Estimated by a model fitted to DFT

ML-r2SCAN+rVV10 predicts that fcc Rh(100)/tetragonal TaTe₄(110) has a work of separation of 2.28 J m-2. ML-r2SCAN+rVV10 gives trigonal Ti₃O(0001)/tetragonal Sr₂ZnN₂(110) (remark: this method failed a lab check: work of separation) a work of separation of 3.36 J m-2. ML-r2SCAN+rVV10 gives Fm-3m K2PdCl6(111) on Fm-3m CaF2(111) a work of separation of 0.35 J m-2. ML-r2SCAN+rVV10 predicts that cubic NiAl(111)/hexagonal Re(0001) has a work of separation of 4.22 J m-2. ML-r2SCAN+rVV10 gives oP₁₀-CrB₄(100)/chalcopyrite MgGeAs₂(100) (remark: this method failed a lab check: work of separation) a work of separation of 3.16 J m-2. ML-r2SCAN+rVV10 predicts that trigonal La₂O₃(0001)/tetragonal NbO₂(100) has a work of separation of 1.94 J m-2. ML-r2SCAN+rVV10 predicts that hexagonal NiSb(0001)/hexagonal AlB₂(0001) has a work of separation of 3.53 J m-2. ML-r2SCAN+rVV10 gives WC-type MoP(10-10)/L12 Ni₃Si(110) a work of separation of 4.09 J m-2. ML-r2SCAN+rVV10 predicts that Cr(110) on ζ-Fe2N-structured Mo₂C(101) (remark: this method has passed no lab check, and failed one on pairs that react) has a work of separation of 4.04 J m-2. ML-r2SCAN+rVV10 predicts that α-MoGe₂(001)/monoclinic TaAs₂(20-1) has a work of separation of 2.31 J m-2. ML-r2SCAN+rVV10 gives cubic CoSi(110)/half-Heusler NbFeSb(110) (remark: this method failed a lab check: work of separation) a work of separation of 3.61 J m-2. ML-r2SCAN+rVV10 predicts that C15 LuIr₂(111)/bcc W(100) has a work of separation of 5.52 J m-2.